Properties predicted by machine learning for real and hypothetical materials (not calculations).

a-Al0.83Si0.17O0.649N0.624; ML-r2SCAN+rVV10 (remark: a learned potential made the glass); density: 3.1 g/cm3
Pm-3m VTc(110) on Cmc21 Mg2PN3(100); ML-r2SCAN+rVV10 with HSE06 band edges (remark: this method failed a lab check); barrier height Φ_Bn: 2.8 eV
amorphous 39.8TiO2-36ZrO2-16.8Ta2O5-7.5Al2O3 (mol%); ML-r2SCAN with HSE06's shift (remark: a learned potential made the glass; this method failed a lab check); estimated E_Tauc: 4.4 eV
Ni(AsF6)F in P21/c; ML-r2SCAN+rVV10; electron effective mass m*: 3 m0
CuO12Ru3Sr4 in I4/mmm; ML-r2SCAN, quasi-harmonic to first order; mean linear thermal expansion coefficient at 300 K from r2SCAN: 10 10⁻⁶/K
rhombohedral LiCoO2 (10-14)/orthorhombic BiInO3 (010) interface; ML-r2SCAN+rVV10 (remark: this method failed a lab check); separation work: 1.2 J/m2
(100) Ni9Pd9Sn2Ti4 surface in P4/mmm; ML-r2SCAN; work function φ: 4.5 eV
F6GaK2Na in Fm-3m; ML-HSE06; estimated energy gap: 8.8 eV